## triclinic CeNaRb2Br6 in P-1
ML-r2SCAN+rVV10 results
predicted band gap: 1.29 eV